Estimates only: a machine-learned model predicted what each named method would give, and no value below is a calculation or measurement. Some random noise has been added.

In this work, the E_bind (positive if bound) for neutral defects for a substitutional cobalt atom neighboring a substitutional zinc atom in Ge at the estimated HSE06 level is -0.1 eV.
We consider a F interstitial defect next to a H interstitial defect (Fᵢ–Hᵢ) in zinc blende SiGe (F4̄3m, an ordered alloy), for which the estimated HSE06 pair binding energy for neutral defects (positive means attraction) is about 1.6 eV.
Density functional theory with estimated HSE06 puts the binding energy (positive if they attract) (between neutral defects) for the H_i-Mn_Ge associate in diamond-cubic Ge at 2.27 eV.
Here the binding energy (positive if they attract) (between neutral defects) for a Ti–Ti defect pair (Ti_Si–Ti_i) in diamond cubic Si is given by estimated HSE06 as 1.5 eV.
With estimated HSE06, the binding energy E<sub>b</sub> (neutral defects, positive means attraction) for a platinum interstitial defect paired with chromium incorporated on the silicon sublattice (Pt<sub>i</sub>–Cr<sub>Si</sub>) in zinc-blende Si<sub>0.5</sub>Ge<sub>0.5</sub> (F-43m, #216, an ordered alloy) is 1.99 eV.
The pair binding energy for neutral defects (positive means attraction) for a Sr-on-Ge substitution paired with an Ag-on-Ge substitution in zinc blende GeSi (ordered mixed crystal), according to estimated HSE06, is 0.9 eV.
This section concerns the complex formed when C at an interstitial site joins the vacancy-dopant cluster PV in α-germanium, whose incremental binding energy (separate cluster and interstitial minus the combined complex, all neutral) in estimated HSE06 is about 3.2 eV.
The predicted E_bind for neutral pair from neutral constituents (positive means attraction) for Br on Si's site next to interstitial F in zinc-blende SiGe (F-43m, an ordered alloy), using estimated HSE06, is 2.1 eV.
